## film of VN on AlN(10-10)
ML-r2SCAN with HSE06 band edges results
remark: this method failed a lab check
Schottky barrier height for electrons: 3.02 eV

## ZrGa2 on InAs(001)
ML-r2SCAN with HSE06 band edges results
remark: this method failed a lab check
Schottky barrier height for electrons: -0.45 eV

## film of OsO2 on GaAs(001)
ML-r2SCAN with HSE06 band edges results
remark: this method failed a lab check
Schottky barrier height for electrons: 0.78 eV

## MgPd on β-Ga2O3(100)
ML-r2SCAN with HSE06 band edges results
remark: this method failed a lab check
Schottky barrier height for electrons: 0.15 eV

## film of VNi3 on Si(110), with Ca segregation
ML-r2SCAN with HSE06 band edges results
remark: this method failed a lab check
Schottky barrier height for electrons: 0.40 eV

## film of V2AlC on diamond(110)
ML-r2SCAN with HSE06 band edges results
remark: this method failed a lab check
Schottky barrier height for electrons: 4.40 eV

## film of WIr3 on Si(001), with Li segregation
ML-r2SCAN with HSE06 band edges results
remark: this method failed a lab check
Schottky barrier height for electrons: 0.57 eV

## film of Ta5As4 on Si(111), with S segregation
ML-r2SCAN with HSE06 band edges results
remark: this method failed a lab check
Schottky barrier height for electrons: 0.43 eV

## RuB2 on GaN(10-10)
ML-r2SCAN with HSE06 band edges results
remark: this method failed a lab check
Schottky barrier height for electrons: 0.63 eV

## film of Rh on 3C-SiC(110)
ML-r2SCAN with HSE06 band edges results
remark: this method failed a lab check
Schottky barrier height for electrons: 0.82 eV

## TiGa3 on AlN(0001)
ML-r2SCAN with HSE06 band edges results
remark: this method failed a lab check
Schottky barrier height for electrons: 2.73 eV

## film of PdSn4 on Si(111), with Pt segregation
ML-r2SCAN with HSE06 band edges results
remark: this method failed a lab check
Schottky barrier height for electrons: 0.65 eV

## film of FeCo2Ga on GaN(000-1)
ML-r2SCAN with HSE06 band edges results
remark: this method failed a lab check
Schottky barrier height for electrons: 1.15 eV

## film of Cr3Ge on O-terminated diamond(111)
ML-r2SCAN with HSE06 band edges results
remark: this method failed a lab check
Schottky barrier height for electrons: 2.81 eV

## film of LaPd3 on α-Ga2O3(0001)
ML-r2SCAN with HSE06 band edges results
remark: this method failed a lab check
Schottky barrier height for electrons: 0.56 eV

## film of ErZn12 on AlGaAs2(001)
ML-r2SCAN with HSE06 band edges results
remark: this method failed a lab check; 4f levels left out
Schottky barrier height for electrons: 0.77 eV

## LuB2 on β-Ga2O3(100)
ML-r2SCAN with HSE06 band edges results
remark: this method failed a lab check
Schottky barrier height for electrons: 0.05 eV

## film of Ti3Rh5 on InAs(001)
ML-r2SCAN with HSE06 band edges results
remark: this method failed a lab check
Schottky barrier height for electrons: -0.33 eV

## film of AuCu3 on BP(110)
ML-r2SCAN with HSE06 band edges results
remark: this method failed a lab check
Schottky barrier height for electrons: 1.29 eV

## film of HfC on AlN(0001)
ML-r2SCAN with HSE06 band edges results
remark: this method failed a lab check
Schottky barrier height for electrons: 3.22 eV

## film of BaGe6 on InAs(110)
ML-r2SCAN with HSE06 band edges results
remark: this method failed a lab check
Schottky barrier height for electrons: -0.49 eV

## film of PtSn on Ga2AsP(001)
ML-r2SCAN with HSE06 band edges results
remark: this method failed a lab check
Schottky barrier height for electrons: 1.20 eV

## film of YS on c-BN(110)
ML-r2SCAN with HSE06 band edges results
remark: this method failed a lab check
Schottky barrier height for electrons: 2.07 eV

## Sc3In on O-terminated diamond(001)
ML-r2SCAN with HSE06 band edges results
remark: this method failed a lab check
Schottky barrier height for electrons: 3.26 eV